Surrogate-model predictions

| compound | functional | remark | work of separation [J/m²] |
|---|---|---|---|
| GaSe(0001) (P-6m2) covered by orthorhombic Ta5B6(010) | ML-estimated r²SCAN+rVV10 | this method failed a lab check: work of separation | 0.5 |
| rhombohedral As(0001) covered by cubic FeNi3(111) | ML-estimated r²SCAN+rVV10 | - | 1.9 |